Approximate values from a learned model:

With ML-r²SCAN+U, we obtain for triclinic Ni2Al6O11 (space group P-1, triclinic) a log moment slope with log volume of -0.01.